Task: estimate the ML-r²SCAN result for CaPt4Y in No. 216.
Answer: DOS at the Fermi level 0.66 per eV per atom